# Estimates from a network trained on simulations for materials that may not exist (not first-principles results)

| crystal | symmetry | system | method | remark | result |
|---|---|---|---|---|---|
| KCsH2F8 | #82 | - | ML-r2SCAN | - | conduction-band effective mass 12.4 m0 |
| LiUO6V | #2 | - | ML-HSE06 | - | estimated band-gap energy 4.11 eV |
| film of cubic Cu3VSe4 (110) on tetragonal SrS2 (112) | - | - | ML-r²SCAN+rVV10 with HSE06 band edges | - | barrier height for holes going from Cu3VSe4 to SrS2 -0.10 eV |
| Ru5CuSb | #123 | - | ML-r2SCAN | - | ρ(300 K) 34.0 μΩ·cm |
| Zr3Cu6Si2 | I4/mmm | (001) surface | ML-r2SCAN | - | surface formation energy 1.92 J/m² |
| BaScZnGa2PdAu2 | F-43m | - | ML-r2SCAN | - | bulk modulus 76 GPa |
| vacancy-ordered double perovskite Cs2TeI6 | - | - | ML-r²SCAN and r²SCAN+rVV10 | - | electronic dielectric constant 5.26 |
| β-Ga1.25Al0.75O3–β-Ga1.75In0.25O3 heterointerface on a (010) β-Al0.75Ga1.25O3 substrate | - | - | an ML model of a dielectric-dependent hybrid+SOC | this method failed a lab check | barrier height for electrons going from β-Al0.75Ga1.25O3 to β-In0.25Ga1.75O3 -1.09 eV |
| bilayer Bi2SeTe2 | - | - | ML-r²SCAN+rVV10 | this method failed a lab check | ideal work of separation 0.296 J/m² |
| TaBiO6Te | #4 | - | ML-r2SCAN | - | r2SCAN electronic dielectric constant 5.05 |
| NaMg4SiSn3SbF30 | #5 | - | ML-r2SCAN | - | r2SCAN electronic dielectric constant 1.98 |
| Co5SiP2 | Amm2 | - | ML-r²SCAN+rVV10 | - | shear modulus 100 GPa |
| Cs3LuP2O8 | #81 | - | ML-G0W0 with spin-orbit coupling | - | estimated band-gap energy 7.60 eV |
| Ni2B | #225 | (311) surface | ML-r2SCAN | - | surface formation energy 2.44 J/m² |
| In0.75Al0.1875Ga0.0625As0.625Sb0.375–Zn0.375Cd0.1875Mg0.4375S0.6875Se0.3125 heterointerface on a (001) GaSb substrate | - | - | ML-HSE06+SOC | this method failed a lab check | barrier height for holes going from In0.75Al0.1875Ga0.0625As0.625Sb0.375 to Zn0.375Cd0.1875Mg0.4375S0.6875Se0.3125 1.52 eV |
| PdRuSb2 | #26 | (110) surface | ML-RPBE | - | RPBE-calculated adsorption energy E_ads for CO -1.49 eV |
| InGa2Sn | P-6m2 | - | ML-r2SCAN | - | plasma energy 8.79 eV |
| Rh in hcp Co at 750 K | - | - | ML-r2SCAN | - | grain boundary segregation free energy -0.18 eV |
| β-In0.25Al0.75GaO3–β-Ga0.5Al1.5O3 heterointerface on a (−201) β-Al0.75Ga1.25O3 substrate | - | - | an ML model of a dielectric-dependent hybrid+SOC | this method failed a lab check | barrier height for electrons going from β-Al0.75In0.25GaO3 to β-Al1.5Ga0.5O3 0.75 eV |
| Ag2CaSiS4 | #121 | - | ML-r2SCAN | - | electronic dielectric constant 5.51 |
| PbHfO3–K0.5Na0.5Ta0.75Nb0.25O3 heterointerface on a (001) KNbO3 substrate | - | - | an ML model of a dielectric-dependent hybrid+SOC | this method failed a lab check | barrier height for holes going from PbHfO3 to K0.5Na0.5Ta0.75Nb0.25O3 0.81 eV |
| Ba3P6O6N8 | #147 | germanium on the nitrogen site | ML-HSE06 | further charges may be stable | (0/1−) level relative to the valence band maximum 2.85 eV |
| Ba0.5Ca0.5Hf0.25Sn0.75O3/SrHf0.75Sn0.25O3 on BaHf0.25Ti0.75O3(001) | - | - | an ML model of a dielectric-dependent hybrid+SOC | this method failed a lab check | barrier height for electrons going from Ba0.5Ca0.5Hf0.25Sn0.75O3 to SrHf0.75Sn0.25O3 1.76 eV |
| CuSrAs2O7 | #14 | (10-4) surface | ML-r2SCAN | - | valence band maximum below the vacuum level 6.64 eV |
| Co8Si3P | #162 | - | ML-r2SCAN | - | estimated band-gap energy 0.00 eV |
| CrPt8 | #139 | (100) surface | ML-r²SCAN+rVV10 | - | E_vac − EF 5.27 eV |
| largely disordered ReMo on amorphous Al2O3 with 7 O/nm² between them | - | - | ML-r2SCAN | a learned potential made the glass; this method failed a lab check | effective work function 5.17 eV |
| GaN (000-1) with a MoIr3 overlayer | - | - | ML-r²SCAN with HSE06 band edges | this method failed a lab check | ΦBn 1.34 eV |
| film of cubic BaF2 (110) on orthorhombic RuSb2 (110) | - | - | ML-r²SCAN+rVV10 with HSE06 band edges | - | barrier height for holes going from BaF2 to RuSb2 -4.65 eV |
| Rb2SnO6H6 | #148 | - | ML-r2SCAN | - | estimated band-gap energy 4.47 eV |
| V4CuMnO12 | #15 | - | ML-r2SCAN | - | estimated band-gap energy 0.38 eV |
| Ga4Sc2K6O11 | #147 | T = 300 K | ML-r²SCAN+U | - | phonon thermal conductivity of the isotopically pure crystal 2.39 W/m-K |